Surrogate-model predictions

Compound; Space group; System; Theory; Binding energy (positive if they attract) (Cu_i(+1) + Hf_i(+1) → Cu_i–Hf_i(+2)) [eV]
monoclinic HfO2; P21/c; Cu_i-Hf_i complex; ML-predicted HSE06; 0.61